A fitted model's guesses for real and hypothetical materials (not first-principles results):

[ML-r2SCAN+rVV10] C₅Li₉AcN₂O₈ in C222₁: effective mass of a hole (m*h) = 4.1 m0
[ML-r2SCAN+rVV10] Ca₂Y₄H₁₆C₁₃S₁₃ in P1̄: effective mass of a hole (m*h) = 5.7 m0
[ML-r2SCAN+rVV10] In₂ZrF₆ in P3̄m1: effective mass of a hole (m*h) = 0.72 m0
[ML-r2SCAN+U+rVV10] K₂MnGeBr₆ in R3̄: effective mass of a hole (m*h) = 1.05 m0
[ML-r2SCAN+U] Ba4Sr2Cr3W3O18 in I4/mmm: effective mass of a hole (m*h) = 2.12 m0
[ML-r2SCAN+rVV10] Li2HfTeO6 in Pnn2: effective mass of a hole (m*h) = 3.22 m0
[ML-DFT-r2SCAN] BaCaSn₂Ge₂O₁₀ in Cmc2₁: effective mass of a hole (m*h) = 4.9 m0
[ML-r2SCAN+rVV10] H₁₆C₁₃SNClO in Iba2: effective mass of a hole (m*h) = 8.1 m0
[ML-DFT-r2SCAN] lutetium borate in C2/c: effective mass of a hole (m*h) = 4.3 m0
[ML-r2SCAN+rVV10] RuOCl₂ in P4₁32: effective mass of a hole (m*h) = 3.7 m0
[ML-r2SCAN+rVV10] AcTiSn₆AtO₉ in P2/c: effective mass of a hole (m*h) = 0.93 m0
[ML-r2SCAN+rVV10] Na₃BaEu₂BiSb₂ in Amm2: effective mass of a hole (m*h) = 6.2 m0
[ML-r2SCAN+rVV10] C₁₅H₁₁Br₂CuN₂O in P1̄: effective mass of a hole (m*h) = 10.5 m0
[ML-DFT-r2SCAN] Ba₉Hf₂Ti₄O₂₁ in R32: effective mass of a hole (m*h) = 4.9 m0
[ML-DFT-r2SCAN] RbZnInF₆ in Imma: effective mass of a hole (m*h) = 1.94 m0
[ML-r2SCAN+rVV10] C₁₆H₁₅ClN₂OCu in P1: effective mass of a hole (m*h) = 14.6 m0
[ML-DFT-r2SCAN] La₉SbAs₂O₉ in C2/c: effective mass of a hole (m*h) = 0.77 m0
[ML-r2SCAN+rVV10] KNaTeBr₆ in P1̄: effective mass of a hole (m*h) = 4.8 m0
[ML-DFT-r2SCAN] Mg₅V₆As₄O₃₀ in P4/mbm: effective mass of a hole (m*h) = 5.8 m0
[ML-r2SCAN+rVV10] C₃₂H₁₆Cl₂SrN₈ in P1̄: effective mass of a hole (m*h) = 5.6 m0
[ML-DFT-r2SCAN] potassium nitrate in R3̄c: effective mass of a hole (m*h) = 8.2 m0
[ML-r2SCAN+rVV10] CsRbSiS3 in C2/m: effective mass of a hole (m*h) = 3.9 m0
[ML-r2SCAN+U] Zr₃O₅F in P1̄: effective mass of a hole (m*h) = 3.3 m0
[ML-DFT-r2SCAN] Ba₈Hf₃Sb₄O₂₄ in Pm3̄m: effective mass of a hole (m*h) = 2.51 m0
[ML-r2SCAN+U] BaNiAsO6 in P312: effective mass of a hole (m*h) = 5.0 m0
[ML-r2SCAN+rVV10] Na₁₂Mg₄Te₃I₁₂Br₂ in C2/m: effective mass of a hole (m*h) = 1.85 m0
[ML-r2SCAN+rVV10] C₃H₅N₂O₄PMg in P2₁/c: effective mass of a hole (m*h) = 6.3 m0
[ML-r2SCAN+rVV10] C₂₀Na₂₂N₂O₁₀ in P1̄: effective mass of a hole (m*h) = 10.3 m0
[ML-r2SCAN+U] CuCa₁₄NiO₁₆ in P4/mmm: effective mass of a hole (m*h) = 4.3 m0
[ML-r2SCAN+U+rVV10] CsNaFe₂Cl₈ in P1: effective mass of a hole (m*h) = 10.1 m0
[ML-r2SCAN+rVV10] TlSrSeBr in R3m: effective mass of a hole (m*h) = 0.76 m0
[ML-r2SCAN+rVV10] Sr₄HgSbP₃ in P1̄: effective mass of a hole (m*h) = 0.79 m0